Estimated by a model fitted to DFT

1. iron monoboride (001) on a nickel(II) sulfide (11$\bar{2}$0) substrate: ML-r2SCAN+rVV10 work of separation (WoS) 2.32 J/m²
2. I4/mcm Mo2B(101) on P-3m1 Ni2In3(10-10): ML-r2SCAN+rVV10 work of separation (WoS) 3.65 J/m²
3. trinickel boride (010) on a TaNi$_{2}$(001) substrate: ML-r2SCAN+rVV10 work of separation (WoS) 4.83 J/m²
4. silver(111) in contact with calcium titanate (100): ML-r2SCAN+rVV10 (remark: this method failed a lab check: a work of adhesion's change between two substrates) interfacial cleavage energy 0.7 J/m²